crystal	space group	case	functional	remark	result
film of ScPd3 (110) [Pm-3m] on RbH (100) [Fm-3m]	-	-	ML-r2SCAN+rVV10 with HSE06 band edges	this method failed a lab check	Schottky barrier height for electrons 0.6 eV
K2TeOBr4 (010) surface	Cmcm, orthorhombic	-	ML-r2SCAN+rVV10	-	ionisation energy 6.2 eV
a-Al2O3 with a crystalline PdOs metal gate	-	-	ML-r²SCAN	a learned potential made the glass; this method failed a lab check	Φ_m,eff 5.1 eV
Ba8CS6	Fm-3m	-	ML-r2SCAN and r2SCAN+rVV10	-	high-frequency relative permittivity 5.2
amorphous Ge0.64Ga0.26Y0.1O1.82	-	-	ML-r2SCAN with HSE06's shift	a learned potential made the glass; this method failed a lab check	predicted optical band gap (Tauc) 4.2 eV
copper containing dissolved oxygen at 750 kelvin	-	-	ML-r²SCAN	-	free energy change per solute atom on segregation from the bulk to grain boundaries -0.8 eV
Na2CO3	C2/m, monoclinic	-	ML-r2SCAN+rVV10	-	formation energy from the elements -1.9 eV atom⁻¹
La (001) bonded to BN (110) (zinc blende structure)	-	-	ML-r2SCAN+rVV10	this method failed a lab check	interface separation energy 1.8 J m⁻²
K2CePuSe4	P42/mcm	-	ML-r2SCAN+rVV10	-	effective mass (holes) 6 m0
Nb2Ag6HgSe9	Pm	(001) surface	ML-r2SCAN+rVV10	-	ionisation energy 5.4 eV
NiZnO2	C2/m, monoclinic	at T = 300 K	ML-r2SCAN+U	-	κ_lat without phonon-isotope scattering 14 W/(m K)
Ga6Sc5La	C2/m, monoclinic	-	ML-r²SCAN	-	predicted band gap 0.0 eV
ordered Mg0.2Hg0.8S	I-4m2, tetragonal	Pd_i center	an ML model of the study of a defect (r2SCAN+rVV10, against HSE06's band edges)	further charges may be stable	formation energy of the defect with the Fermi level at mid-gap, under growth conditions that favour it 0.9 eV
TaGaO4 (11-1) surface	P2/c, monoclinic	-	an ML model of the study of adsorption in HSE06 (starting from r2SCAN's structures)	-	OH adsorption energy (HSE06) 1.8 eV
CaSc2TiO6	R3	Zr on Sc's site	ML-HSE06	further charges may be stable	(+/0) level relative to the valence band maximum 4.2 eV
HfLi2O3	Ima2, orthorhombic	at T = 300 K	ML-r²SCAN	-	κ_lat without phonon-isotope scattering 5 W/(m K)